Estimates, from a fitted model

# ML-estimated highest phonon frequency [wavenumbers]; ML-estimated volume per atom [Å³ per atom]; ML-estimated enthalpy of formation from the elements [eV/atom]; ML-estimated bulk modulus [GPa]
LaN$_2$: 1295 14.38 -1.05 123
K$_2$PdBr$_6$: 258 30.1 -1.12 16.2
Sr2ZnO3 (Immm): 571 14.88 -2.64 101
La$_2$Mn$_2$O$_7$ (Fd-3m): 688 11.89 -2.90 173
CaKSb: 204 36.6 -0.92 24.8
La2Be2SnO7: 904 12.41 -3.15 145
Sb$_2$VO$_6$: 850 12.59 -1.86 81
TeBr$_4$: 226 35.4 -0.39 10.4
LiLaO2: 564 13.39 -3.13 101
Na$_2$ZnCrF$_7$: 610 12.50 -2.94 61
AuSe$_2$Cl: 272 24.4 -0.16 31.6
CaMnH$_9$: 2126 8.33 -0.15 35.7
YbInO3: 628 13.30 -2.86 172
O$_{21}$P$_6$SbY$_3$: 1207 13.75 -2.87 63
Zr6CdS2: 347 20.0 -0.94 117
CoOF: 690 10.49 -1.60 83